# Estimates from a network trained on simulations (not calculations)

* Ba2In4Nb3Ni3Zn2 (space group P3m1): ML-DFT (r2SCAN) lowest energy among non-FM spin configurations, referenced to FM 1 meV per magnetic atom
* Y3RhAl3Sn2 intermetallic (space group P-62m): ML-DFT (r2SCAN) rms electron group velocity at EF 5.09 ×10⁵ m/s
* a-B:H (33 at.% H, ρ = 2.661 g/cm³): ML-r2SCAN+rVV10 (remark: a learned potential made the glass) avg. bond length 1.726 angstrom
* manganese lanthanum aluminum oxide (Mn2LaAlO4) (space group P-3m1): ML-DFT (r2SCAN) slope of Eg versus pressure 7 meV/GPa